# Predictions of a model fitted to DFT for known or invented materials

- TaSe3 (P21/m, monoclinic): ML-hybrid DFT (HSE06) predicted band gap 0.00 eV
- Ti (P63/mmc, hexagonal), dilute La impurity: ML-DFT (r2SCAN) heat of solution from its element 1.86 eV
- glassy Zr/Nb-doped Ta2O5 (17 cation % Zr and 4 cation % Nb): ML-r²SCAN+rVV10 (remark: a learned potential made the glass) density 7.14 g/cm³
- BaLaFeZrO6 (Pmc21, orthorhombic): ML-DFT (r2SCAN) (remark: without LO-TO splitting) highest zone-center phonon frequency 739 cm⁻¹